This document contains no calculations or measurements, only machine-learned estimates of what each named method would give. Some random noise has been added.

In this work, the relaxed separation energy per unit area for an overlayer of Ni(111) on Si3N4(0001) (α-silicon nitride structure) with 5.8 Cl atoms per square nanometre at the buried interface (remark: this method failed its lab check) at the ML-estimated r2SCAN+rVV10 level is about 0.3 J/m2.
For the Hf_Mo substitutional defect paired with a vacancy left by a missing S atom at nearest-neighbour distance in monolayer MoS2, the ML-estimated HSE06 pairing energy (isolated neutral defects minus neutral pair, positive if bound) is 1.5 eV.
When B substituting for Si where NbIr meets Si(001) (remark: an idealized interface) is treated with ML-estimated r2SCAN, the segregation energy (dopant energy at the best interface site minus that inside the semiconductor) is about -1.4 eV.
The binding energy (drop in energy from two distant neutral defects to one neutral pair) for an empty S lattice site adjacent to an extra Nb atom between lattice sites in zinc-blende ZnS, according to ML-estimated HSE06, is 3.4 eV.
Here the work of separation for an interface holding 7.9 atoms of C per square nanometre between Rh(001) and HfO2(100) (polar orthorhombic hafnia structure) (remark: this method failed a lab check: a work of adhesion's change between two substrates) is given by ML-estimated r2SCAN+rVV10 as 0.72 J/m².
For reference, the ML-estimated HSE06 pairing energy (isolated neutral defects minus neutral pair, positive if bound) for a substitutional Y atom and the Al interstitial side by side in germanium is about 2.9 eV.
